Machine-learning estimates for materials that may not exist (not calculations):

Within ML-HSE06, Ge2C2O5 in P-3m1 is found to have an estimated band gap of 3.64 eV.